Estimated by a model fitted to DFT

ML-predicted r2SCAN+rVV10 gives YGe3(010) on CuAl(10-1) an ideal work of separation of 2.5 J/m^2.
ML-predicted r2SCAN+rVV10 gives calcium oxide (100) on ruthenium monosilicide (100) an ideal work of separation of 1.5 J/m^2.
ML-predicted r2SCAN+rVV10 predicts that β-W(110) on Co2FeAl(111) has an ideal work of separation of 5.1 J/m^2.
ML-predicted r2SCAN+rVV10 gives dititanium oxide (10-10) on cobalt aluminate (111) (remark: this method failed a lab check: work of separation) an ideal work of separation of 3.3 J/m^2.
ML-predicted r2SCAN+rVV10 gives V3S(110) on BaZrN2(001) (remark: this method failed a lab check: work of separation) an ideal work of separation of 1.5 J/m^2.
ML-predicted r2SCAN+rVV10 predicts that lanthanum tristannide (100) on dicobalt silicide (001) has an ideal work of separation of 2.6 J/m^2.
ML-predicted r2SCAN+rVV10 predicts that niobium phosphide (001) on tantalum carbide (100) has an ideal work of separation of 3.1 J/m^2.
ML-predicted r2SCAN+rVV10 predicts that Pm-3m Pd3Sn(110) on P213 PdGa(110) has an ideal work of separation of 3.5 J/m^2.
ML-predicted r2SCAN+rVV10 gives cubic lead titanate (100) on La4Ti3O12(0001) an ideal work of separation of 1.4 J/m^2.
ML-predicted r2SCAN+rVV10 predicts that HfSiS(001) on Zr3Si(100) has an ideal work of separation of 1.8 J/m^2.
ML-predicted r2SCAN+rVV10 gives Nb6C5(021) on Hf3Te2(001) an ideal work of separation of 1 J/m^2.
ML-predicted r2SCAN+rVV10 gives LuRh2(111) on pentavanadium trisilicide (110) an ideal work of separation of 5.1 J/m^2.
ML-predicted r2SCAN+rVV10 gives HoTl(100) on yttrium dodecaboride (100) an ideal work of separation of 3.6 J/m^2.
ML-predicted r2SCAN+rVV10 predicts that Pnma TiB(210) on P63mc BeO(11-20) (remark: this method failed a lab check: work of separation) has an ideal work of separation of 1.8 J/m^2.
ML-predicted r2SCAN+rVV10 predicts that P63/mmc Zr(10-11) on Fm-3m DyH2(110) has an ideal work of separation of 2.2 J/m^2.
ML-predicted r2SCAN+rVV10 predicts that Ag3Sn(100) on Ag2BaS2(0001) (remark: this method failed a lab check: work of separation) has an ideal work of separation of 1 J/m^2.